{"formula": "SrNd2ZnO5", "sg": "I4/mcm", "xc": "ML-DFT-r2SCAN", "mean vibrational frequency [cm⁻¹]": 266}
{"formula": "SrBr2", "sg": "P-3m1", "xc": "ML-r2SCAN+U+rVV10", "mean vibrational frequency [cm⁻¹]": 101}
{"formula": "orthorhombic GdBiO3", "sg": "Pnma", "xc": "ML-DFT-r2SCAN", "mean vibrational frequency [cm⁻¹]": 256}
{"formula": "monoclinic FeSeP2O7", "sg": "C2/c", "xc": "ML-r2SCAN+U", "mean vibrational frequency [cm⁻¹]": 472}
{"formula": "ScPSe2S2", "sg": "P-1", "xc": "ML-r2SCAN+rVV10", "mean vibrational frequency [cm⁻¹]": 229}
{"formula": "triclinic Al2Cd2Pb5O11", "sg": "P-1", "xc": "ML-DFT-r2SCAN", "mean vibrational frequency [cm⁻¹]": 299}
{"formula": "tetragonal Mg2Zn6Cr3Ni7Ge", "sg": "P422", "xc": "ML-DFT-r2SCAN", "mean vibrational frequency [cm⁻¹]": 186}
{"formula": "CsAu(NO3)4", "sg": "C2", "xc": "ML-DFT-r2SCAN", "mean vibrational frequency [cm⁻¹]": 545}
{"formula": "trigonal SrFeVO6", "sg": "P312", "xc": "ML-r2SCAN+U", "mean vibrational frequency [cm⁻¹]": 371}
{"formula": "hexagonal Gd3MgAlS7", "sg": "P6_3", "xc": "ML-DFT-r2SCAN", "mean vibrational frequency [cm⁻¹]": 213}
{"formula": "monoclinic Mg2ZnTe3", "sg": "Pc", "xc": "ML-r2SCAN+rVV10", "mean vibrational frequency [cm⁻¹]": 149}
{"formula": "tetragonal Zn2SnSiP4", "sg": "I-4", "xc": "ML-DFT-r2SCAN", "mean vibrational frequency [cm⁻¹]": 252}